Estimates, from a fitted model

Columns: ML-estimated forbidden gap [electron-volts]; ML-estimated volume per atom [Å³]; ML-estimated thermal conductivity κ [W m⁻¹ K⁻¹]; ML-estimated bulk modulus K [GPa]
In₀.₉Al₀.₁As [F-43m, no. 216] = 0.62 27.3 7.7 61
MgGa₄NiO₈ = 4.08 10.24 5.4 196
Sn₂ZrSe₆ = 0.98 25.8 3.14 34.2
SrBaInTaO6 [P21/c] = 3.96 13.96 2.77 149
SrRb2SnS4 = 3.18 29.4 0.97 22.7
MgIn₂SnSe₄S = 1.65 25.3 0.75 39.8
Nb2S5 = 0.94 20.0 3.04 46.4
HgLa₂N₃H = 1.65 16.14 2.37 79